Surrogate-model predictions for known or invented materials (not calculations)

Calculations on V₃SnC (space group Cmcm) with ML-r2SCAN meta-GGA yield a longitudinal sound speed of 6.02 km/s.
With ML-r2SCAN+rVV10, we obtain for Na₄ZnI₆ (space group P4/mnc) a longitudinal sound speed of 2.51 km/s.